A fitted model's guesses for materials that may not exist:

According to ML-r²SCAN+rVV10, triclinic MgMnAlSiTeS (P-1) has a VB1–VB2 splitting of 0.148 eV.